Estimated by a model fitted to DFT

According to surrogate r2SCAN+rVV10, cubic LaMg2(111) covered by hexagonal SrPd5(0001) has a work of separation W_sep of 4 J/m^2.

At the surrogate r2SCAN+rVV10 level, CsCl-type TbZn(110) covered by cubic MgPd(111) shows a work of separation W_sep of 2.6 J/m^2.